At the ML-HSE06 level, Zn₃Ga₂OS₅ [R3] shows an electronic dielectric constant of 4.90.